Surrogate-model predictions

4H-carborundum, magnesium–gallium complex (MgSi–GaC)
functional: estimated HSE06
remark: shallow levels aren't counted
(+2/+1) thermodynamic transition level above the valence band edge: 0.16 eV

hafnium zirconate in Pc, hydrogen–chromium complex (H_{i}–Cr_{i}), an ordered alloy
functional: ML-estimated HSE06
binding energy for neutral pair from neutral constituents (energy cost of separating the pair): 1.77 eV

ZrO2 in P42/nmc, Mn migration by the interstitial mechanism, tetragonal, charge +3
functional: ML-estimated r2SCAN
migration barrier: 2.08 eV

diamond cubic Si in Fd-3m, Ag on Si's site next to Zn on Si's site
functional: estimated HSE06
binding energy for neutral pair from neutral constituents (energy cost of separating the pair): 1.8 eV

m-hafnium(IV) oxide, phosphorus–magnesium complex (PHf–MgHf)
functional: estimated HSE06
remark: shallow levels aren't counted
(−1/−3) thermodynamic transition level above the valence band edge: 4.46 eV

wurtzite zinc monoxide in P6_3mc, iron–lithium complex (Fe_{i}–Li_{Zn})
functional: ML-estimated HSE06
binding energy for Li_{Zn}′ + Fe_{i}••• → (Li_{Zn}–Fe_{i})•• (energy cost of separating the pair): 2.44 eV

sapphire (aluminum(III) oxide), iodine–germanium complex (IO–GeAl)
functional: surrogate HSE06
binding energy for neutral pair from neutral constituents (energy cost of separating the pair): 3.62 eV

GaN in P63mc, Cl migration by the vacancy mechanism, wurtzite, on N's site, paired with a vacancy of N, charge +3
functional: surrogate HSE06
migration barrier: 4.04 eV

bixbyite diindium trioxide in Ia-3, iodine–iron complex (IO–FeIn)
functional: surrogate HSE06
remark: shallow levels aren't counted
(+3/+1) thermodynamic transition level below the conduction band edge: 1.92 eV

wurtzite aluminium nitride in P6_3mc, vacancy–tellurium complex (VAl–TeN)
functional: surrogate HSE06
remark: shallow levels aren't counted
(+2/+1) thermodynamic transition level above the valence band edge: 1.42 eV